Estimates, from a fitted model

Columns: ML-estimated formation enthalpy [eV/atom]; ML-estimated modulus of compression [GPa]
Ba<sub>3</sub>MoO<sub>6</sub>, -2.78 92
Cs3PrBr6, -2.18 13.2
Ba<sub>6</sub>GeN<sub>3</sub>Cl<sub>7</sub>, -2.05 37.3
ZrAg2, -0.12 114
AlS, -1.22 31.9
K<sub>2</sub>MnCl<sub>4</sub>, -2.00 22.5
NaCuSe<sub>2</sub>, -0.59 30.2
S3O8, -1.20 9.3